Rough figures, taken from calculations and perturbed at random

Calculations on Mg on Hf's site next to N on O's site in monoclinic HfO2 in P21/c with approximate HSE06 yield an energy gain upon Mg_Hf(-2) + N_O(-1) → Mg_Hf–N_O(-3) of -0.78 eV.